Rough figures, taken from calculations and perturbed at random

Q: What does approximate HSE06 give for the C_O-Sn_Hf pair in monoclinic HfO2 in P21/c (remark: some electrons of C_O–Sn_Hf(-4) may be the host's own)?
A: The transition level above valence band (-2/-4) is 5.47 eV.

Q: What does approximate HSE06 give for the nearest-neighbour pair of B substituting for C and the O_C substitutional defect in 4H-SiC?
A: The transition level for +1/0 relative to the VBM is 2.58 eV.

Task: estimate the approximate HSE06 result for Hf in place of one Al atom next to a N atom occupying an O site in θ-Al2O3.
Answer: location of ε(+1/0) above the valence band edge 1.67 eV

Q: What does approximate HSE06 give for the Mg_Hf substitutional defect with the La_Hf substitutional defect as its nearest neighbour in HfZrO4 in Pc (an ordered alloy) (remark: the host may rearrange around La_Hf–Mg_Hf(+1))?
A: The thermodynamic charge transition level (+1/0) from the valence band is 0.63 eV.